Rough figures, taken from calculations and perturbed at random.

Our approximate HSE06 estimate of the association energy (neutral pair from neutral constituents, positive if bound) for Al on Mg's site next to Ti on Mg's site in MgO (Fm-3m) is about 0.2 eV.
Note on IrSi/Si(001), with As segregated at the interface (remark: this method failed its lab check): barrier height Φ$_{Bp}$ with approximate r²SCAN with HSE06 band edges is about 0.53 eV.
According to approximate HSE06, the association energy (neutral pair from neutral constituents, positive if bound) for the B$_{Be}$–B$_{Be}$ pair in wurtzite BeO (P6$_{3}$mc) equals about 3.40 eV.
The table lists the approximate HSE06 association energy (Lu$_{Hf}^{-}$ + Ti$_{Hf}^{2-}$ -> (Lu$_{Hf}$–Ti$_{Hf}$)$^{3-}$, positive if bound) for Lu on Hf's site next to Ti on Hf's site in monoclinic HfO2 (P21/c) as -0.72 eV.
We consider the Mg$_{Hf}$–H$_{i}$ pair in ordered Hf$_{0.5}$Zr$_{0.5}$O$_{2}$ (Pc, an ordered alloy), for which the approximate PBE0 transition level ε(3-/-) measured from the VBM is about 4.62 eV.
If you need the highest saddle-point energy for solute jumps for diffusion of the Se$_{P}$-V$_{P}$ complex in indium phosphide (InP) (net charge 0), approximate r²SCAN gives about 1.83 eV.
The approximate r²SCAN number for the E$_{seg}$ per defect of a Σ3(111) grain boundary in Mo with O in hole 1 and S in hole 3 and its roomy atom taken out and S for its tight atom is about -1.7 eV.
Note on Ge on (001)-oriented Si$_{0.25}$Ge$_{0.75}$ with Zn occupying Ge or Si lattice sites at the interface (1.59×10¹⁴ per cm²) (remark: the alloy is an ordered stand-in): partitioning energy (bulk Ge minus bulk Si$_{0.25}$Ge$_{0.75}$) with approximate r²SCAN is -0.1 eV.
What does approximate HSE06 give for the E$_{mig}$ along [0 0 1] of Fe diffusing interstitially in aluminum oxide (Al$_{2}$O$_{3}$) (R-3c, corundum, triply positive, unpaired electrons: 1) (remark: 1 of the search's elastic bands or relaxations gave no result, which could hide a lower path; If the spin changes on the way, to 3 unpaired electrons, the barrier in r2SCAN in the smaller cell could be as low as 3.35 eV; If the spin changes on the way, to 5 unpaired electrons, the barrier in r2SCAN could be as low as 2.87 eV; In HSE06 the form with 5 unpaired electrons is 0.38 eV lower, and its own barrier is 2.80 eV)? 3.73 eV.
According to approximate r²SCAN, the diffusional activation energy for diffusion of the Cr$_{Ir}$-V$_{Ir}$ complex in Ir equals 4.27 eV.
Within approximate r²SCAN, the strongest segregation energy for Sb dissolved in Mo at 400 K comes to -1.4 eV.
The predicted migration barrier in all three dimensions for diffusion of the Au$_{Rh}$-V$_{Rh}$ complex in Rh, using approximate r²SCAN, is about 2.0 eV.
